Surrogate-model predictions

ML-estimated r2SCAN+rVV10 run on P42/nmc HfO2(100) on F-43m BeS(100) finished: ideal work of separation = 1.6 J/m²
ML-estimated r2SCAN+rVV10 run on film of K(100) (Im-3m) on Zr2InN(0001) (P63/mmc) finished: ideal work of separation = 1.1 J/m²
ML-estimated r2SCAN+rVV10 run on film of CuAl(10-1) (C2/m) on LuMg(110) (Pm-3m) finished: ideal work of separation = 2.7 J/m²
ML-estimated r2SCAN+rVV10 run on film of PdHg(101) (P4/mmm) on Ag2ZnSiS4(010) (Pc) (remark: this method failed a lab check: work of separation) finished: ideal work of separation = 0.8 J/m²
ML-estimated r2SCAN+rVV10 run on film of CdSnP2(101) (I-42d) on ZnTe(110) (F-43m) finished: ideal work of separation = 0.6 J/m²
ML-estimated r2SCAN+rVV10 run on P4/mmm PdHg(101) on Pm-3m LaPb3(110) finished: ideal work of separation = 1.8 J/m²
ML-estimated r2SCAN+rVV10 run on film of TaNi2(112) (I4/mmm) on CaSO4(010) (Cmcm) (remark: this method failed a lab check: work of separation) finished: ideal work of separation = 0.8 J/m²
ML-estimated r2SCAN+rVV10 run on film of ScPtSb(110) (F-43m) on Si3Ge(112) (P-4m2) [diamond structure (110)] finished: ideal work of separation = 2 J/m²